crystal & symmetry & case & method & remark & result \\
\hline
tetragonal Ti$_{3}$WIr$_{4}$ & I4/mmm, No. 139 & - & ML-DFT-HSE06 & - & estimated band-gap energy 0.00 eV \\
rhombohedral SrPb$_{3}$S$_{4}$ & R-3m, No. 166 & - & ML-DFT-r2SCAN & - & CBM effective mass 0.255 mₑ \\
triclinic OsP$_{2}$O$_{5}$ & P-1, No. 2 & - & ML-r²SCAN+rVV10 & - & formation energy per atom -1.70 eV atom⁻¹ \\
monoclinic SrCaU$_{2}$O$_{8}$ & C2/m, No. 12 & substitutional lanthanum on the calcium site & an ML model of the study of a defect (r²SCAN, against HSE06's band edges) & further charges may be stable & defect formation energy at mid-gap under the most favorable growth conditions -0.92 eV \\